# A fitted model's guesses for known or invented materials (not simulated directly)

crystal, symmetry, theory, result
Th2Ga17, P6/mmm, ML-r²SCAN, quasi-static Q_LSPR (−ε1/ε2) at 633 nm 1.13
SrMn3O4, P3121, ML-r²SCAN+U, density ρ 4.72 g cm⁻³
InCr2Se4, Fd-3m, ML-r²SCAN, Pugh ratio (K/G) 3.59
CuSiF6, P21/m, ML-r²SCAN, vibrational free energy F_vib at T = 200 K 57.5 meV atom⁻¹